Values estimated by a neural network for known or invented materials (not first-principles results):

| Compound | Space group | Functional | Remark | Result |
|---|---|---|---|---|
| KMnClF2 | P-1 | ML-r²SCAN+U and HSE06 | - | ion-clamped dielectric constant 2.38 |
| La(001) on RuB2(210) (ruthenium diboride structure) | - | ML-r²SCAN+rVV10 | this method failed a lab check | work of separation 3.37 J/m^2 |
| triclinic Fr₉Rb₂TlAg₉As₇ | P1̄ | ML-r²SCAN+rVV10 | - | electron band mass 0.51 m₀ |
| amorphous 42.3P₂O₅-29.2HfO₂-11.5Y₂O₃-16.9ZrO₂ (mol%) | - | ML-r²SCAN with HSE06's shift | a learned potential made the glass; this method failed a lab check | estimated Tauc optical gap 6.04 eV |
| Sr8PdAg2 | C2/m | ML-HSE06 | - | estimated band gap 0.00 eV |
| monoclinic BiSc₃Ti₅O₁₆ | C2/m | ML-r2SCAN | without LO-TO splitting | maximum zone-center phonon frequency (no LO-TO splitting) 811 1/cm |
| I41/amd YSi2(001) on Pbam Bi2Al4O9(001), fit 2 | - | ML-r²SCAN+rVV10 | this method failed a lab check | work of separation 0.89 J/m^2 |
| Fe3Cr3W2O16 | P1 | ML-r²SCAN+U | - | electron band mass 9.9 m₀ |